Neural-network predictions for possibly hypothetical materials (not simulated directly):

We ran ML-r²SCAN+rVV10 on monoclinic Cl2 Cu1 Ge10 H6 I4 N2 [No. 15] and found that its electron density of states mass is 2.0 m_e.
We ran ML-r²SCAN+rVV10 on rhombohedral ordered SrTe0.5Se0.5 [No. 166] and found that its mean phonon frequency is 108 cm-1.
We ran ML-r²SCAN on rhombohedral Au1 Mg1 Sc4 Zn2 [No. 166] and found that its absorption of a small sphere in water (700 to 1350 nm) is 7.2 μm²/μm³.
We ran ML-r²SCAN on Rb2Al2Ge3O10 [Fdd2] and found that its refractive index is 1.59.
When InSbCo4P4 [P4/mmm] is calculated with ML-r²SCAN, the interband ε2 (1 eV) is 26.
When tetragonal Ca3 Hg1 Te4 [No. 115] is calculated with ML-HSE, the reflectance below the gap is 0.16.
We ran ML-r²SCAN on cubic Bi1 Cu4 La1 [No. 216] and found that its interband ε2 (1 eV) is 39.
We ran ML-r²SCAN on monoclinic Au11 Ca1 Zn1 [No. 12] and found that its plasmonic quality −ε1/ε2 at 633 nm is 1.3.